# ML estimates for real and hypothetical materials (not calculations)

ML-r2SCAN run on Cu1 Ge2 Ir1 Y1 (I-4m2, #119) finished: reflectivity (550 nm) = 42 %
ML-r2SCAN run on Ca2 Rh2 Zn1 (Immm, #71) finished: reflectivity (550 nm) = 48 %
ML-r2SCAN run on Nb12 Sn1 Zn3 (Pmmm, #47) finished: reflectivity (550 nm) = 59 %
ML-r2SCAN run on Al5 Hf4 N5 Zr6 (R-3m, #166) finished: reflectivity (550 nm) = 54 %
ML-r2SCAN run on Ag6 In2 Ti1 (P6/mmm, #191) finished: reflectivity (550 nm) = 64 %
ML-r2SCAN run on As4 In1 Si1 Zn2 (I-42m, #121) finished: reflectivity (550 nm) = 24 %
ML-r²SCAN+rVV10 run on Fe1 In1 Sr2 (R3m, #160) finished: reflectivity (550 nm) = 51 %
ML-r2SCAN run on Bi1 Mg4 Pd1 (C2/c, #15) finished: reflectivity (550 nm) = 61 %
ML-r2SCAN run on Y2Al3Si (Pmm2) finished: reflectivity (550 nm) = 55 %
ML-r2SCAN run on Au3 Co2 Er3 (P-62m, #189) finished: reflectivity (550 nm) = 55 %
ML-r2SCAN run on Mg1 Pt2 Rh1 (P4/mmm, #123) finished: reflectivity (550 nm) = 70 %
ML-r2SCAN run on Rh2 Y3 Zn2 (C2/m, #12) finished: reflectivity (550 nm) = 49 %
ML-r2SCAN run on ordered Ta2.5Nb0.5Pt (P-4m2, #115) finished: reflectivity (550 nm) = 63 %
ML-r2SCAN run on In2 Ir1 Ni1 (P4/mmm, #123) finished: reflectivity (550 nm) = 44 %
ML-r2SCAN run on Al14 Au17 Cu6 Ni2 (P-4m2, #115) finished: reflectivity (550 nm) = 62 %
ML-r2SCAN run on Ca3 Cu2 Pd7 (R-3m, #166) finished: reflectivity (550 nm) = 59 %